Properties predicted by machine learning for known or invented materials

When CsRb2SbH2 (P-4m2) is calculated with ML-DFT (r2SCAN), the static dielectric constant κ is 9.1.
When NaMnTaO4 (Pnma) is calculated with ML-r2SCAN+U and HSE06, the static dielectric constant κ is 16.4.
When orthorhombic La4Sc2S9 (Pnma) is calculated with ML-r2SCAN and r2SCAN+rVV10, the static dielectric constant κ is 20.2.
When monoclinic BaGd4Y2TiO12 (P2_1) is calculated with ML-DFT (r2SCAN), the static dielectric constant κ is 25.0.
We ran ML-r2SCAN0 on rhombohedral GaBO3 (R-3c) and found that its static dielectric constant κ is 9.5.
When triclinic InPSe2S2 (P1) is calculated with ML-r2SCAN and r2SCAN+rVV10, the static dielectric constant κ is 9.2.
When trigonal SrLa4Hf4O15 (P-3c1) is calculated with ML-DFT (r2SCAN), the static dielectric constant κ is 32.5.
We ran ML-DFT (r2SCAN) on monoclinic Ac2Mo3O12 (C2/c) and found that its static dielectric constant κ is 10.9.
We ran ML-r2SCAN+U and HSE06 on triclinic CdTi4O8 (P1) and found that its static dielectric constant κ is 28.1.
We ran ML-DFT (r2SCAN) on monoclinic Er2C2O7 (C2/m) and found that its static dielectric constant κ is 9.2.
We ran ML-r2SCAN, with HSE06's ε∞ on trigonal GdAcO3 (P3_1) and found that its static dielectric constant κ is 23.6.
We ran ML-r2SCAN+rVV10 on monoclinic AgMgBeAlTe4 (Pc) and found that its static dielectric constant κ is 8.8.
When tetragonal Na2CoV2O7 (P-42_1m) is calculated with ML-DFT (r2SCAN), the static dielectric constant κ is 7.1.
We ran ML-r2SCAN and r2SCAN+rVV10 on rhombohedral Ca4ZnSe5 (R3m) and found that its static dielectric constant κ is 7.3.
When BaLa2O4 (Pnma) is calculated with ML-r2SCAN+U, with HSE06's ε∞, the static dielectric constant κ is 28.9.
We ran ML-DFT (r2SCAN) on tetragonal ThRbPO (P4/nmm) and found that its static dielectric constant κ is 17.6.
We ran ML-HSE06+D3 on monoclinic Ag2ZrSe2S (C2/m) and found that its static dielectric constant κ is 15.3.
We ran ML-DFT (r2SCAN) on rhombohedral Y6MoO12 (R-3) and found that its static dielectric constant κ is 27.7.
We ran ML-DFT (r2SCAN) on PbZn12Si5O24 (P1) and found that its static dielectric constant κ is 8.2.
When CdSn12Te10S3 (R3) is calculated with ML-HSEsol, the static dielectric constant κ is 124.
When orthorhombic CS2 (Pmc2_1) is calculated with ML-r2SCAN and r2SCAN+rVV10, the static dielectric constant κ is 4.71.
We ran ML-r2SCANh on Li9Cd4Ag3Pb2O12 (P-1) and found that its static dielectric constant κ is 13.7.
We ran ML-r2SCAN, with HSE06's ε∞ on Sr3Fe2O5 (Immm) and found that its static dielectric constant κ is 14.6.
We ran ML-DFT (r2SCAN) on ScAl7P8 (P-4m2) and found that its static dielectric constant κ is 9.9.